formula & functional & remark & work of separation W$_{sep}$ [J m⁻²] \\
\hline
CoS in bilayer form & ML-r2SCAN+rVV10 & this method failed a lab check & 0.412 \\
bilayer HfTeO3 & ML-r2SCAN+rVV10 & this method failed a lab check & 0.417 \\